Rough figures, taken from calculations and perturbed at random

With approximate HSE06, we obtain for a Mg_Al substitution next to Si in place of one Al atom in α-Al2O3 (remark: some electrons of Mg_Al–Si_Al(-4) may be the host's own) a transition level above valence band (-2/-4) of 8.53 eV.
Calculations on Ti on the Hf site beside a Sn_Hf substitution in monoclinic HfO2 with approximate HSE06 yield a 0/-1 thermodynamic level (from VBM) of 3.54 eV.
Calculations on carbon on the oxygen site next to an extra, interstitial fluorine atom in bixbyite In2O3 with approximate HSE06 (remark: C_O–F_i(+2) can rearrange into a lower defect; at or just beyond a band edge in HSE06) yield a transition level for +2/0 relative to the VBM of 2.84 eV.
With approximate HSE06, we obtain for substitutional Ga on the Hf sublattice in HfZrO4 [Pc] (an ordered alloy) (remark: some electrons of Ga_Hf(-3) may be the host's own; the host may rearrange around Ga_Hf(-3)) a ε(-1/-3) above the valence band maximum of 5.51 eV.
Calculations on the nearest-neighbour configuration of Al at a site normally held by Ga and Fe at a site normally held by Ga in monoclinic Ga2O3 with approximate HSE06 yield a transition level above valence band (+1/0) of 0.76 eV.
Calculations on a single Li atom replacing Zn immediately neighbouring a vacancy left by a missing O atom in InGaZnO4 [P2/m] (an ordered alloy) with approximate HSE06 yield a +1/-1 charge-state transition energy above the VBM of 2.97 eV.
With approximate HSE06, we obtain for the C_P-Cd_In complex in zinc-blende InP [F-43m] (remark: C_P–Cd_In can rearrange into a lower defect) a -1/-2 charge-state transition energy above the VBM of 0.24 eV.
Calculations on an extra H atom between lattice sites adjacent to N on the C sublattice in 3C-SiC with approximate HSE06 yield a ε(+2/0) above the valence band maximum of 1.27 eV.
Calculations on interstitial F next to interstitial H in wurtzite GaN with approximate HSE06 (remark: F_i–H_i(+2) can rearrange into a lower defect; F_i–H_i can rearrange into a lower defect) yield a +2/+1 thermodynamic level (from VBM) of -0.03 eV.
With approximate HSE06, we obtain for a phosphorus atom occupying a silicon site next to a vacant oxygen site in α-quartz SiO2 a +1/0 level relative to the VBM of 5.63 eV.
Calculations on a Ti_Hf substitution next to an extra, interstitial hydrogen atom in hafnon, HfSiO4 with approximate HSE06 yield an energy of the 0/-2 transition above the valence band top of 5.37 eV.
With approximate HSE06, we obtain for the V_B-V_N pair in cubic BN a thermodynamic charge transition level (-1/-2) from the valence band of 2.89 eV.
With approximate HSE06, we obtain for an Al atom occupying a Zr site in monoclinic ZrO2 a transition level above valence band (0/-1) of 0.56 eV.
With approximate HSE06, we obtain for In on the Ga sublattice immediately neighbouring a vacant Ga site in zinc-blende GaAs [F-43m] (remark: In_Ga–v_Ga can rearrange into a lower defect) a 0/-1 thermodynamic level (from VBM) of 0.78 eV.
Calculations on a complex of a Cl atom occupying a Se site and the W vacancy in 2H-WSe2 [P63/mmc] with approximate HSE06 (remark: Cl_Se–v_W(-3) may not be converged; at or just beyond a band edge in HSE06) yield a -2/-3 level relative to the VBM of 1.51 eV.
Calculations on a complex of aluminum replacing a germanium atom and aluminum at a germanium site in Ge-I with approximate HSE06 yield a transition level above valence band (-1/-2) of 0.61 eV.